Neural-network predictions for known or invented materials (not calculations).

PtB (platinum monoboride) (Cmcm), boron–platinum anti-site defect pair, charge: 0 by ML-r2SCAN => energy to exchange two nearby atoms 3.84 eV
MgPd2 (Immm), Pd and Mg on each other's sites, charge: 0 by ML-r2SCAN => energy to exchange two nearby atoms 1.27 eV